# Machine-learning estimates for known or invented materials

* tetragonal Be2SnSiP4 (space group I-4, #82), neutral Be vacancy (VBe), Be-rich: ML-r2SCAN E_f 3.60 eV
* cubic Mn3PtN (space group Pm-3m, #221), neutral Mn vacancy (VMn), Mn-rich: ML-r2SCAN E_f 1.56 eV
* hexagonal SrPdIn (space group P-62m, #189), neutral Sr vacancy (VSr), Sr-rich: ML-r2SCAN E_f 2.56 eV
* monoclinic Rb2HfO3 (space group C2/c, #15), neutral O vacancy (VO), O-rich: ML-r2SCAN E_f 6.22 eV
* β-Sr2GeN2, neutral N vacancy (VN), N-rich: ML-r2SCAN E_f 1.40 eV
* cubic Ba2ZrTaO6 (space group Fm-3m, #225), neutral O vacancy (VO), O-rich: ML-r2SCAN E_f 7.10 eV
* orthorhombic CsCu2I3 (space group Cmcm, #63), neutral Cu vacancy (VCu), Cu-rich: ML-r2SCAN+rVV10 E_f -0.01 eV
* Ba2PtTiO6 (space group Fm-3m), neutral O vacancy, O-rich: ML-r2SCAN+rVV10 E_f 2.93 eV